About these data: all values are estimated by a machine-learned model of the named method and are neither calculated nor measured. Some random noise has been added.

Modelling the Cu(111)/MnP-type NiGe(111) boundary decorated with 6.1 atoms of B per square nanometre (remark: not checked against measurements) with ML-DFT (r2SCAN), one finds that the relaxed film-substrate work of separation is 2.1 J/m2.
With the ML-r2SCAN+rVV10 functional, the relaxed work of separation for Zn(0001) on anti-CdI2-type Ta₂C(011̄2) with an amount of B equivalent to 1/3 ML where the two meet (remark: this method has passed no lab check, and failed one on pairs that react) works out to 2.6 J/m2.
Within the ML-DFT (r2SCAN) approximation, the segregation energy for O at an interstitial site at the junction of W (bcc) and Ge(001) (remark: an idealized interface) takes the value -0.5 eV.
Question: For B on Si's site next to Ga on Si's site in diamond cubic Si (Fd-3m), what is the E_bind for neutral defects (positive = bound) in ML-hybrid DFT (HSE06)? Answer: 0.0 eV.
System: In(101) bonded to X1 oxyorthosilicate-type La₂SiO₅(1̄01) with O at 9.0 atoms per nm² in between (remark: this method failed a lab check: a work of adhesion's change between two substrates); functional: ML-r2SCAN+rVV10; relaxed film-substrate work of separation: 1.14 J/m2.
For reference, the ML-hybrid DFT (HSE06) association energy for neutral pair from neutral constituents (> 0 is attractive) for the Nb–Ti complex (Nb_{i}–Ti_{In}) in cubic In2O3 is -0.18 eV.
Our ML-DFT (r2SCAN) estimate of the bulk-to-interface transfer energy (dopant energy at the best interface site minus that in the semiconductor) for an interface between Hf₅Ge₃ and SiGe(110) containing an interstitial Mn atom (remark: an idealized interface) is -2.1 eV.
